Machine-learned estimates follow: all values approximate what the named method would give, and none is a calculation or measurement. Some random noise has been added.

Question: For substitutional Ge on the Al site as a nearest neighbour of Ti on the Al sublattice in LaAlO3 (R-3c) (remark: all defects neutral), what is the pair binding energy in ML-HSE06? Answer: 0.1 eV.
Within the ML-r2SCAN approximation, the interfacial segregation energy for an interface between Fe and Ge(110) containing a single H interstitial (remark: an idealized interface) takes the value about -1.3 eV.
The work of separation (relaxed separated slabs minus the joined interface, per unit area, with the impurity on its preferred side) for an overlayer of Pt(001) on berlinite-type GaPO4(01-12) with O at 0.53 monolayer coverage at the buried interface (remark: this method failed a lab check: a work of adhesion's change between two substrates), according to ML-r2SCAN+rVV10, is 0.44 J/m².
If ML-HSE06 is used for a complex of W occupying one Hf site and one H atom in an interstitial position at nearest-neighbour separation in HfZrO4, the resulting binding energy (drop in energy from two distant neutral defects to one neutral pair) is 3.8 eV.
Entry for the 1NN complex of the Br-on-Si substitution with an extra Ni atom between lattice sites in Si: ML-HSE06 pair stabilization energy (energy saved by combining two neutral defects into a neutral complex) = 1.1 eV.
